Machine-learning estimates (not calculations)

According to ML-DFT-r2SCAN, Zr4GaBi (C2/c) has a rms Fermi velocity of 2.94 ×10⁵ m/s.
According to ML-DFT-r2SCAN, O2Pd3Au2 (C2/m) has a rms Fermi velocity of 3.44 ×10⁵ m/s.
At the ML-DFT-r2SCAN level, Al2V6CN (Cmcm) shows a rms Fermi velocity of 2.00 ×10⁵ m/s.
At the ML-DFT-r2SCAN level, Zr5AlSb3 (P63/mcm) shows a rms Fermi velocity of 3.39 ×10⁵ m/s.